Task: estimate the ML-PBEsol result for the Hf-Ni-Al compound HfNiAl (P6̄2m).
Answer: intrinsic resistivity at 300 K 50 μΩ·cm